Machine-learning estimates, not calculations

β-Ga2O3, Sb_Ga-Ti_Ga pair by ML-estimated HSE06 (remark: shallow levels aren't counted) -> +2/+1 charge-state transition energy above the VBM 3.08 eV
SiGe, ordered as zinc blende (the real alloy is random), Mg_Si-P_Si pair by surrogate HSE06 (remark: shallow levels aren't counted) -> transition level for 0/-1 relative to the VBM 0.1 eV
AlN (P63mc), N-site P with an adjacent N vacancy carrying total charge +3, wurtzite by ML-HSE06 -> migration enthalpy 3.19 eV
wurtzite GaN, Si_N substitutional defect paired with a single O interstitial at nearest-neighbour distance by ML-predicted HSE06 (remark: shallow levels aren't counted) -> ε(+5/+4) referenced to the valence band edge 0.15 eV
cubic BAs (F-43m), Y_B substitutional defect directly beside an interstitial H atom by estimated HSE06 -> defect-pair binding energy for Y_B(0) + H_i(+1) → Y_B–H_i(+1) 0.78 eV
CaF2 (Fm-3m), complex of one F atom in an interstitial position and the Sn-on-Ca substitution at nearest-neighbour separation by ML-estimated HSE06 -> Fermi-level-dependent binding energy at mid-gap 1.33 eV
bixbyite In2O3, nearest-neighbour pair of B at a site normally held by In and Li substituting for In by surrogate HSE06 (remark: shallow levels aren't counted) -> ε(+1/0) above the valence band maximum 0.81 eV
4H-SiC (P63mc), O in place of one Si atom next to a Sc_Si substitution by ML-HSE06 -> stabilization energy of the pair in O_Si(+1) + Sc_Si(-1) → O_Si–Sc_Si(0) 1.32 eV
fluorite CeO2, substitutional Al on the Ce site and a single F atom replacing O side by side by ML-estimated HSE06 -> energy lowering upon pairing, Al_Ce(-1) + F_O(+1) → Al_Ce–F_O(0) 0.5 eV
zinc-blende ZnTe, first-neighbour pair formed by an extra O atom between lattice sites and Se occupying one Te site by ML-HSE06 -> equilibrium binding energy at the valence band's top 0.23 eV
Sc2O3 (Ia-3), interstitial Br diffusion, bixbyite, charge -1 by ML-HSE06 -> migration enthalpy 1.63 eV
baddeleyite (ZrO2), As_O-Ga_Zr pair by ML-estimated HSE06 -> binding energy (positive if they attract) (As_O(+1) + Ga_Zr(-1) → As_O–Ga_Zr(0)) 1.6 eV